Surrogate-model predictions

{"compound": "zircon-type HfSiO4", "system": "S-on-O substitution and C occupying one O site on neighbouring sites", "method": "ML-HSE06", "remark": "shallow levels aren't counted", "ε(0/-2) − E_V [eV]": 4.14}
{"compound": "2H-WSe2", "space_group": "P63/mmc", "system": "V_Se defect adjacent to the Li-on-W substitution", "method": "ML-HSE06", "remark": "shallow levels aren't counted", "transition level for 0/-1 relative to the VBM [eV]": 0.43}
{"compound": "α-quartz SiO2", "space_group": "P3221", "system": "nearest-neighbor pair of carbon at an oxygen site and substitutional barium on the silicon sublattice", "method": "estimated HSE06", "remark": "shallow levels aren't counted", "thermodynamic charge transition level (-2/-4) from the valence band [eV]": 6.76}
{"compound": "zinc-blende CdTe", "system": "Ag atom occupying a Cd site paired with Si in place of one Te atom", "method": "estimated HSE06", "remark": "shallow levels aren't counted", "thermodynamic charge transition level (+2/+1) from the valence band [eV]": 0.02}
{"compound": "A-La2O3", "system": "C-on-O substitution as a nearest neighbour of Sr substituting for La", "method": "ML-estimated HSE06", "remark": "shallow levels aren't counted", "transition level above valence band (-1/-2) [eV]": 3.35}
{"compound": "wurtzite GaN", "system": "Li_Ga-Co_i complex", "method": "ML-HSE06", "remark": "shallow levels aren't counted", "transition level above valence band (+1/0) [eV]": 1.25}
{"compound": "3C-SiC", "system": "Bi on C's site next to P on Si's site", "method": "estimated HSE06", "remark": "shallow levels aren't counted", "(+1/0) level measured from the valence band maximum [eV]": 2.02}
{"compound": "polar orthorhombic HfO2", "system": "C on Hf's site next to Sn on Hf's site", "method": "estimated HSE06", "remark": "shallow levels aren't counted", "+3/+2 level, VBM-referenced [eV]": 0.57}
{"compound": "wurtzite AlN", "system": "As on Al's site next to a vacancy of Al", "method": "estimated HSE06", "remark": "shallow levels aren't counted", "E(+2/+1) − E_VBM [eV]": 0.73}
{"compound": "CuAu-I ordered InGaAs2", "space_group": "P-4m2", "system": "complex of Sn on the In site and Ta on the Ga site, an ordered alloy", "method": "ML-predicted HSE06", "remark": "shallow levels aren't counted", "energy of the +3/+2 transition above the valence band top [eV]": 0.12}
{"compound": "α-Al2O3", "system": "C occupying one Al site and one K atom in an interstitial position on neighbouring sites", "method": "surrogate HSE06", "remark": "shallow levels aren't counted", "0/-1 thermodynamic level (from VBM) [eV]": 5.6}
{"compound": "InGaZnO4", "space_group": "P2/m", "system": "P_In-Zn_Ga complex, an ordered alloy", "method": "ML-predicted HSE06", "remark": "shallow levels aren't counted", "transition level for +2/+1 relative to the VBM [eV]": 0.17}